These calculated values have been blurred a little, so none is exact.

Turning to the Ga–vacancy pair moving on the Zr sublattice in zirconium dioxide (P2<sub>1</sub>/c, monoclinic, -5 charge state) (remark: The guest and the vacancy have formal charges of one sign, so they may repel, and be kept together only by the definition), the approximate r2SCAN upper bound to the energy barrier for migration in three dimensions amounts to about 2.9 eV.
The approximate r2SCAN activation barrier for migration along the (2 0 1) plane (upper bound) for Ag hopping between interstitial positions in aluminum oxide (C2/m, θ-phase, +1 charge state) (remark: The lowest form's or the saddle's largest moves, in the smaller cell and then in HSE06, add up to over 0.8 Å, so HSE06's value is less sure) is 2.91 eV.
Approximate r2SCAN puts the upper bound to the energy barrier for migration in three dimensions for S hopping between interstitial positions in zinc(II) oxide (P6<sub>3</sub>mc, wurtzite, +2 charge state) at 1.31 eV.
Next is Cl hopping between interstitial positions in zirconium orthosilicate (I4<sub>1</sub>/amd, zircon-type, -1 charge state) (remark: In r2SCAN a form with the displaced host atom further from the guest, or the host further rearranged, lies up to 0.5 eV below the lowest compact form), where approximate r2SCAN puts the upper bound to the energy barrier for migration in three dimensions at 0.65 eV.
In approximate r2SCAN, the upper bound to the energy barrier for migration in three dimensions associated with Ge migration by the interstitial mechanism in ZnO (P63mc, wurtzite, charge +2) (remark: In r2SCAN a form with the displaced host atom further from the guest, or the host further rearranged, lies up to 0.3 eV below the lowest compact form) is about 1.18 eV.
As for As hopping between interstitial positions in ordered Hf<sub>0.5</sub>Zr<sub>0.5</sub>O<sub>2</sub> (Pc, ordered ferroelectric, +5 charge state), the upper bound to the energy barrier for migration in three dimensions with approximate r2SCAN comes out at about 3.9 eV.
For a system consisting of He hopping between interstitial positions in hafnia (Pca2<sub>1</sub>, polar orthorhombic, neutral), the approximate r2SCAN upper bound to the energy barrier for migration in three dimensions is about 1.7 eV.
In this work, the upper bound to the energy barrier for migration in three dimensions for the Ga–vacancy pair moving on the Y sublattice in yttrium oxyfluoride (R-3m, rhombohedral, -3 charge state) at the approximate r2SCAN level is about 3.7 eV.
If approximate r2SCAN is used for Be hopping between interstitial positions in stannous oxide (P4/nmm, tetragonal, +2 charge state), the resulting upper bound to the energy barrier for migration in three dimensions is about 2.1 eV.
Based on approximate r2SCAN, the upper bound to the energy barrier for migration in three dimensions for the Si–vacancy pair moving on the Sn sublattice in stannic oxide (P4<sub>2</sub>/mnm, rutile, -4 charge state) is estimated at about 2.3 eV.
When S migration by the vacancy mechanism in GaN (P63mc, wurtzite, on N's site, paired with a vacancy of N, charge +2) (remark: The guest and the vacancy have formal charges of one sign, so they may repel, and be kept together only by the definition) is treated with approximate r2SCAN, the upper bound to the energy barrier for migration in three dimensions is 4.14 eV.
As for Sn hopping between interstitial positions in zirconium orthosilicate (I4<sub>1</sub>/amd, zircon-type, +4 charge state) (remark: In r2SCAN a form with the displaced host atom further from the guest, or the host further rearranged, lies up to 0.6 eV below the lowest compact form), the upper bound to the energy barrier for migration in three dimensions with approximate r2SCAN comes out at 1.22 eV.
